Machine-learning estimates, not calculations

According to ML-r²SCAN, vacancy-assisted diffusion of substitutional iron on silicon sites in 4H-silicon carbide [P6₃mc] (charge state -2) has a migration barrier of 3.6 eV.

According to ML-predicted HSE, a substitutional yttrium impurity at the hafnium site paired with an interstitial iron atom in ferroelectric orthorhombic hafnia has a binding energy for Y_Hf′ + Feᵢ•• → (Y_Hf-Feᵢ)• (positive = bound) of 0.54 eV.